# Predictions of a model fitted to DFT for possibly hypothetical materials

| Crystal | Symmetry | System | Functional | Heat of solution with respect to the pure elemental solute [eV] |
|---|---|---|---|---|
| cubic zinc | Fm-3m | dilute Ag solute | ML-r2SCAN meta-GGA | 0.2 |